Approximate values: calculated results with some random noise added.

With the approximate r2SCAN+rVV10 functional, the work of separation for Mo(110) on top of MgAu(110) works out to about 3.91 J/m².
Modelling Al(110) on top of InSe(0001) (P-6m2) (remark: this method failed a lab check: work of separation) with approximate r2SCAN+rVV10, one finds that the work of separation is 0.38 J/m².
Modelling P4/mmm TaRu(110) on Cm AlGa3N4(010) [wurtzite (11-20)] (remark: this method failed a lab check: work of separation) with approximate r2SCAN+rVV10, one finds that the work of separation is 3.09 J/m².
For the work of separation for Au(001) on ZrO2(101) (tetragonal zirconia structure) (remark: this method failed a lab check: a work of adhesion's change between two substrates), the approximate r2SCAN+rVV10 value is 0.71 J/m².
Approximate r2SCAN+rVV10 puts the work of separation for the interface between In(101) and MoSi-ended Mo3Si(001) at about 2.5 J/m².
At the approximate r2SCAN+rVV10 level, the work of separation for cubic TaN(100) on top of AuSn4(010) is about 0.85 J/m².
Estimated work of separation for CuAlS2(110) on top of Cu2ZnGeS4(110) (approximate r2SCAN+rVV10): 1.2 J/m².
Note on P42/mnm Ti2N(210) on Fm-3m PaAs(100): work of separation with approximate r2SCAN+rVV10 is 2.55 J/m².
